Estimated by a model fitted to DFT

Formula & Method & Remark & Result \\
\hline
TiN(100) on Sr$_{2}$In$_{2}$O$_{5}$(100) & ML-estimated r2SCAN+rVV10 & this method failed a lab check: work of separation & work of interfacial separation 2.09 J/m² \\
Fm-3m Co2FeAl(110) on Fm-3m HfO2(110) & ML-estimated r2SCAN+rVV10 & this method failed a lab check: work of separation & work of interfacial separation 1.54 J/m² \\
Sc$_{5}$Si$_{3}$(0001) on Nd$_{2}$O$_{2}$S(0001) & ML-estimated r2SCAN+rVV10 & this method failed a lab check: work of separation & work of interfacial separation 1.57 J/m² \\
Nb$_{6}$C$_{5}$(110) on ScAlN$_{2}$(100) [wurtzite (11-20)] & ML-estimated r2SCAN+rVV10 & this method failed a lab check: work of separation & work of interfacial separation 2.11 J/m² \\
TiTe$_{2}$(0001) on Hf$_{3}$Si$_{2}$(110) & ML-estimated r2SCAN+rVV10 & - & work of interfacial separation 2.41 J/m² \\
Ca(001) on CaWO4(001) (scheelite structure) & ML-estimated r2SCAN+rVV10 & this method failed a lab check: a work of adhesion's change between two substrates & work of separation (WoS) 1.27 J/m² \\
IrAs$_{3}$(110) on CaCl$_{2}$(010) & ML-estimated r2SCAN+rVV10 & - & work of interfacial separation 0.64 J/m² \\
tetragonal MoO$_{2}$(101) on WP$_{2}$(010) & ML-estimated r2SCAN+rVV10 & - & work of interfacial separation 1.75 J/m² \\
Sb(0001) on Mo2N(001) (anti-anatase structure) & ML-estimated r2SCAN+rVV10 & this method has passed no lab check, and failed one on pairs that react & work of separation (WoS) 1.46 J/m² \\
RuAl(110) on PaIr$_{3}$(100) & ML-estimated r2SCAN+rVV10 & - & work of interfacial separation 4.84 J/m² \\
Fm-3m ErAs(100) on Pm-3m LaMg(110) & ML-estimated r2SCAN+rVV10 & - & work of interfacial separation 1.51 J/m² \\
TaMoN(001) on NbP(001) & ML-estimated r2SCAN+rVV10 & - & work of interfacial separation 2.71 J/m² \\
Fm-3m PbS(111) on I41/amd ThCl4(100) & ML-estimated r2SCAN+rVV10 & - & work of interfacial separation 0.22 J/m² \\
Nb$_{3}$Pt(110) on PbS(110) & ML-estimated r2SCAN+rVV10 & this method failed a lab check: work of separation & work of interfacial separation 2.63 J/m² \\
TiSi$_{2}$(001) (Fddd) on BeS(110) & ML-estimated r2SCAN+rVV10 & this method failed a lab check: work of separation & work of interfacial separation 0.83 J/m² \\
P42/mnm RuO2(110) on I41md TaAs(001) & ML-estimated r2SCAN+rVV10 & - & work of interfacial separation 4.17 J/m² \\
CaTe(100) on ZnAl$_{2}$S$_{4}$(100) & ML-estimated r2SCAN+rVV10 & - & work of interfacial separation 0.3 J/m² \\
TiAlN$_{2}$(001) [rock salt (100)] on monoclinic Ga$_{2}$O$_{3}$(100) & ML-estimated r2SCAN+rVV10 & this method failed a lab check: work of separation & work of interfacial separation 3.36 J/m² \\
Pnma SrRuO3(100) on Pa-3 SrN2O6(110) & ML-estimated r2SCAN+rVV10 & this method failed a lab check: work of separation & work of interfacial separation 1.16 J/m² \\
Cd(10-11) on Pd$_{2}$Si(10-10) & ML-estimated r2SCAN+rVV10 & - & work of interfacial separation 2.36 J/m² \\
NdHg(110) on Nb$_{2}$C(201) & ML-estimated r2SCAN+rVV10 & - & work of interfacial separation 2.71 J/m² \\
Cr$_{3}$C(010) on TaAs$_{2}$(20-1) & ML-estimated r2SCAN+rVV10 & - & work of interfacial separation 4.18 J/m² \\
cubic TaN(100) on GdSb(100) & ML-estimated r2SCAN+rVV10 & - & work of interfacial separation 1.96 J/m² \\
PrOI(001) on CaCl$_{2}$(100) & ML-estimated r2SCAN+rVV10 & - & work of interfacial separation 0.17 J/m² \\
YPt$_{3}$(100) on CaNb$_{2}$O$_{4}$(100) & ML-estimated r2SCAN+rVV10 & this method failed a lab check: work of separation & work of interfacial separation 2.32 J/m² \\
DyH$_{2}$(111) on RuB$_{2}$(100) & ML-estimated r2SCAN+rVV10 & - & work of interfacial separation 2.64 J/m² \\
Cr$_{5}$B$_{3}$(001) on FeNi$_{3}$(100) & ML-estimated r2SCAN+rVV10 & - & work of interfacial separation 6.5 J/m² \\
In(101) on TaAs$_{2}$(20-1) & ML-estimated r2SCAN+rVV10 & - & work of interfacial separation 1.44 J/m² \\
Li$_{2}$CeP$_{2}$(0001) on ZnSe(111)A & ML-estimated r2SCAN+rVV10 & - & work of interfacial separation 0.87 J/m² \\
LaPt$_{2}$(100) on BaSrTi$_{2}$O$_{6}$(110) [perovskite (100)] & ML-estimated r2SCAN+rVV10 & this method failed a lab check: work of separation & work of interfacial separation 2.94 J/m² \\
Fm-3m VH2(110) on P6/mmm TiB2(10-12) & ML-estimated r2SCAN+rVV10 & - & work of interfacial separation 3.83 J/m² \\
La$_{2}$SiO$_{5}$(−101) covered by AgMg(110) & ML-estimated r2SCAN+rVV10 & this method failed a lab check: a work of adhesion's change between two substrates & work of separation (WoS) 0.91 J/m² \\